A fitted model's guesses

Q: What does ML-r2SCAN+rVV10 give for Si₀.₈₉Y₀.₁₁OxNy glass (N/(N+O) = 0.49) (remark: a learned potential made the glass)?
A: The formation energy is -2.0 eV atom⁻¹.

Task: estimate the ML-r2SCAN result for Sr₅Ba₅Se₄O₄ (R3̄m).
Answer: estimated band gap 0.0 eV

Task: estimate the ML-r2SCAN result for Mo₄AgTm₂RbO₁₆ (P3̄).
Answer: average electron effective mass 5 m0

Task: estimate the ML-HSE06 result for ReZrHf₁₄Sb₂O₃₅ (R3̄m).
Answer: estimated band gap 1.8 eV